{"compound": "Si3As2Te6", "space_group": "R-3m", "system": "(0001) surface", "method": "ML-r2SCAN+rVV10", "surface energy σ [J/m²]": 0.18}
{"compound": "Na2BeSe2", "space_group": "P-4m2", "method": "ML-r2SCAN and r2SCAN+rVV10", "high-frequency relative permittivity": 4.46}
{"compound": "Fe3Sn2I3F8", "space_group": "I4/mmm", "system": "(103) surface", "method": "ML-DFT (r2SCAN)", "surface energy σ [J/m²]": 0.15}
{"compound": "P63/mmc Mg(10-10) on P41212 SiO2(001)", "method": "ML-r2SCAN+rVV10 with HSE06 band edges", "remark": "this method failed a lab check", "φ_Bn [eV]": 2.29}
{"compound": "Mg4Ni7Ir5Ru", "space_group": "P4mm", "method": "ML-DFT (r2SCAN)", "predicted band gap E_g [eV]": 0.00}
{"compound": "(111)-oriented Hf2ReIr surface", "space_group": "Fm-3m", "method": "ML-DFT (r2SCAN)", "surface energy σ [J/m²]": 3.07}
{"compound": "Cu5Rh2O10", "space_group": "P-1", "method": "ML-DFT (r2SCAN)", "bulk modulus B_0 [GPa]": 138}
{"compound": "Sc3Ir2PdGa3", "space_group": "P-62m", "method": "ML-DFT (r2SCAN)", "intraband plasma frequency [eV]": 3.92}
{"compound": "Ba5Mn5O14", "space_group": "P-3m1", "method": "ML-r2SCAN+U", "bulk modulus B_0 [GPa]": 110}
{"compound": "Mg32Mn16In6O3", "space_group": "P4/mmm", "method": "ML-r2SCAN+rVV10", "ΔE_f [eV/atom]": -0.28}
{"compound": "HfO2(101) (tetragonal zirconia type)/Re(0001) interface", "method": "ML-r2SCAN+rVV10 with HSE06 band edges", "φ_Bn [eV]": 2.38}
{"compound": "Tl5CeS4", "space_group": "C2/m", "method": "ML-DFT (r2SCAN)", "bulk modulus B_0 [GPa]": 19.6}
{"compound": "LaO3", "space_group": "Aea2", "method": "ML-DFT (r2SCAN)", "remark": "without LO-TO splitting", "ω_max(Γ) [cm⁻¹]": 1036}
{"compound": "TbZn(100) contact on BaMgF4(010)", "method": "ML-r2SCAN+rVV10 with HSE06 band edges", "remark": "this method failed a lab check; 4f levels left out", "φ_Bn [eV]": 1.45}
{"compound": "SnLiAsO", "space_group": "P4/nmm", "method": "ML-DFT (r2SCAN)", "remark": "without LO-TO splitting", "ω_max(Γ) [cm⁻¹]": 591}
{"compound": "Pt(001) on S-ended Ti2SC(0001) (211 MAX structure)", "method": "ML-r2SCAN+rVV10", "remark": "this method failed a lab check", "separation work [J/m²]": 2.35}
{"compound": "a-Ag40Si5As24S31", "method": "ML-r2SCAN with HSE06's shift", "remark": "a learned potential made the glass; this method failed a lab check", "predicted optical band gap (Tauc) [eV]": 1.01}
{"compound": "SnO2(110) with a BaSnO3(110) overlayer", "method": "ML-r2SCAN+rVV10 with HSE06 band edges", "barrier height for holes going from BaSnO3 to SnO2 [eV]": 0.18}
{"compound": "ZnBe3Se4", "space_group": "P-43m", "system": "beryllium-site lithium (Li(Be))", "method": "ML-DD-RSH-CAM", "remark": "further charges may be stable", "acceptor ionization energy (-1/0) [eV]": 0.31}
{"compound": "Na8Fe2O7", "space_group": "P2_1/c", "system": "neutral oxygen-site vacancy (V(O)), O-rich conditions", "method": "ML-r2SCAN+U", "formation energy [eV]": 4.54}
{"compound": "Ga2Te3", "space_group": "P4_2/mnm", "method": "ML-r2SCAN+rVV10", "rigidity modulus [GPa]": 15.0}
{"compound": "AuCu2Ag", "space_group": "Fm-3m", "method": "ML-DFT (r2SCAN)", "ΔE_f [eV/atom]": 0.02}
{"compound": "KAsClF3", "space_group": "Pbca", "method": "ML-DFT (r2SCAN)", "ΔE_f [eV/atom]": -2.31}
{"compound": "Pt5Ga3 deposited on Si(111), with Zn segregated at the interface", "method": "ML-r2SCAN with HSE06 band edges", "remark": "this method failed a lab check", "φ_Bn [eV]": 0.72}